Estimates for ideal, clean interfaces

Ni (111) (Fm-3m) on an YRh2 (100) (Fd-3m) substrate
functional: surrogate r2SCAN+rVV10
W_sep: 3.4 J m-2

P-6m2 WN(10-10) on Pm-3m Ti3AlC(111)
functional: surrogate r2SCAN+rVV10
W_sep: 4.1 J m-2

Fm-3m ErAs(100) on Pca21 Bi2MoO6(110)
functional: surrogate r2SCAN+rVV10
remark: this method failed a lab check: work of separation
W_sep: 1.1 J m-2

ZrSi2 (010) (Cmcm) on a MgTe2O5 (001) (Pbcn) substrate
functional: surrogate r2SCAN+rVV10
remark: this method failed a lab check: work of separation
W_sep: 2.3 J m-2

Cmcm Y3Ge4(001) on I41/a CaZnF4(101)
functional: surrogate r2SCAN+rVV10
remark: this method failed a lab check: work of separation
W_sep: 1.8 J m-2

IrGe (001) (Pnma) on a Sr3Ti2O7 (001) (I4/mmm) substrate
functional: surrogate r2SCAN+rVV10
remark: this method failed a lab check: work of separation
W_sep: 1.1 J m-2

Ti3SiC2 (0001) (P63/mmc) on a Cs (110) (Im-3m) substrate
functional: surrogate r2SCAN+rVV10
W_sep: 1.2 J m-2

I41/amd CaCrO4(101) on Cmc21 Ag2GeS3(100)
functional: surrogate r2SCAN+rVV10
W_sep: 0.3 J m-2

YMg (100) (Pm-3m) on a Ba3As2O8 (01-12) (R-3m) substrate
functional: surrogate r2SCAN+rVV10
remark: this method failed a lab check: work of separation
W_sep: 1.2 J m-2

Cs (110) (Im-3m) on a Hf2Si (211) (I4/mcm) substrate
functional: surrogate r2SCAN+rVV10
W_sep: 0.7 J m-2

Ta2Se (001) (P4/nmm) on a Dy (10-11) (P63/mmc) substrate
functional: surrogate r2SCAN+rVV10
W_sep: 1.6 J m-2

TeO2 (100) (P41212) on a CaMgC2O6 (10-14) (R-3) substrate
functional: surrogate r2SCAN+rVV10
W_sep: 0.5 J m-2

NiB (111) (Cmcm) on a ScS (100) (Fm-3m) substrate
functional: surrogate r2SCAN+rVV10
W_sep: 1.8 J m-2

Al3Sc (111)/BaWO4 (101)
functional: surrogate r2SCAN+rVV10
remark: this method failed a lab check: a work of adhesion's change between two substrates
W_sep: 0.6 J m-2

NiSi2 (111) (Fm-3m) on a NiF2 (110) (P42/mnm) substrate
functional: surrogate r2SCAN+rVV10
remark: this method failed a lab check: work of separation
W_sep: 0.7 J m-2

Fm-3m TaN(100) on Fm-3m Co(110)
functional: surrogate r2SCAN+rVV10
W_sep: 2.6 J m-2

Ag2ZnSiS4 (010) (Pc) on a PbTiO3 (100) (P4mm) substrate
functional: surrogate r2SCAN+rVV10
W_sep: 0.5 J m-2

Rb2SnCl6 (111) (Fm-3m) on a MgI2 (0001) (P-3m1) substrate
functional: surrogate r2SCAN+rVV10
W_sep: 0.2 J m-2

Ru (10-11) (P63/mmc) on a CaAg (010) (Cmcm) substrate
functional: surrogate r2SCAN+rVV10
W_sep: 2.8 J m-2

Ru (0001) (P63/mmc) on a Co2FeAl (110) (Fm-3m) substrate
functional: surrogate r2SCAN+rVV10
W_sep: 4.8 J m-2

W(110) on Sr-ended SrMoO3(001) (cubic perovskite structure)
functional: surrogate r2SCAN+rVV10
remark: this method has passed no lab check, and failed one on pairs that react
W_sep: 1.4 J m-2

I4/mmm TiAl3(001) on P4/mmm NbIr(110)
functional: surrogate r2SCAN+rVV10
W_sep: 4.3 J m-2

SiTe2 (0001) (P-3m1) on a LaVO4 (010) (P21/c) substrate
functional: surrogate r2SCAN+rVV10
remark: this method failed a lab check: work of separation
W_sep: 0.2 J m-2

Al (111) (Fm-3m) on a TiGe2 (111) (Fddd) substrate
functional: surrogate r2SCAN+rVV10
W_sep: 1.6 J m-2